Surrogate-model predictions

formula, space group, system, theory, remark, result
4H-SiC, P63mc, Se on C's site next to a vacancy of C, surrogate HSE, shallow levels aren't counted, acceptor ionization energy (-/0) 3.03 eV
α-Al2O3, -, nitrogen–sulfur complex (N_O–S_O), surrogate HSE, shallow levels aren't counted, transition level ε(2+/3+) measured from the VBM 1.25 eV
bixbyite In2O3, Ia-3, W on In's site next to interstitial Na, estimated HSE, shallow levels aren't counted, transition level ε(2+/3+) measured from the VBM 2.56 eV